Surrogate-model predictions

c-Si, F_Si-H_i pair by ML-estimated HSE06 => binding energy (Fermi level at mid-gap) 2.26 eV
HfO2 [Pca21], Be_i defect adjacent to an interstitial Ni atom by estimated HSE06 => binding energy of the -4 complex 0.39 eV
B4 ZnO, nearest-neighbor pair of a K interstitial and a missing O atom by estimated HSE06 => pair binding energy (v_O(+2) + K_i(+1) → v_O–K_i(+3)) -0.82 eV
molybdenite (MoS2) [P63/mmc], complex of Si substituting for Mo and an extra, interstitial N atom by ML-HSE06 => charge-neutral pair binding energy 1.78 eV
zinc-blende GaP, vacancy-assisted Hf on Ga sites (with V_Ga), q = -2 by ML-r2SCAN => kinetic barrier to long-range diffusion 2.11 eV
monoclinic ZrO2, Re_Zr-V_Zr pair by ML-HSE06 (remark: shallow levels aren't counted) => transition level above valence band (-1/-2) 3.07 eV
fluorite CaF2, O_i interstitial beside C replacing a Ca atom by estimated HSE06 (remark: shallow levels aren't counted) => -4/-6 transition level relative to the CBM (downward) 0.77 eV
h-BN [P63/mmc], zirconium at a boron site beside substitutional zirconium on the boron sublattice by ML-HSE06 => neutral binding energy 1.66 eV
Sc2O3 [Ia-3], Ge migration by the interstitial mechanism, bixbyite, charge +2 by ML-predicted HSE06 => rate-limiting migration barrier 1.69 eV
β-Ga2O3 [C2/m], B on the Ga sublattice and the B_Ga substitutional defect on neighbouring sites by ML-predicted HSE06 => binding energy (positive if they attract) (Fermi level at the host's own trapped hole's level) 0.35 eV
HfZrO4 [Pc], I substituting for O beside C at a Zr site, an ordered alloy by ML-HSE06 => binding energy (positive if they attract) (C_Zr(-4) + I_O(-1) → C_Zr–I_O(-5)) 2.72 eV
rutile GeO2, one Be atom in place of a host Ge atom directly beside Cl at an interstitial site by surrogate HSE06 (remark: shallow levels aren't counted) => E(+3/+1) − E_VBM 0.03 eV
α-Al2O3, nearest-neighbor pair of interstitial Cu and a Sn_Al substitution by ML-HSE06 (remark: shallow levels aren't counted) => transition level above valence band (+4/+3) 0.29 eV
wurtzite GaN, interstitial Sc in charge state +1 by surrogate r2SCAN => hopping barrier for long-range diffusion 1.88 eV
4H-SiC [P63mc], P on the C sublattice directly beside a single Si vacancy by ML-predicted HSE06 => charge-conserving binding energy for P_C(+1) + v_Si(-1) → P_C–v_Si(0) 2.44 eV
tungstenite (WS2) [P63/mmc], Nb-on-W substitution paired with Hf occupying one W site at nearest-neighbour distance by ML-estimated HSE06 (remark: shallow levels aren't counted) => ε(-1/-2) referenced to the valence band edge 0.68 eV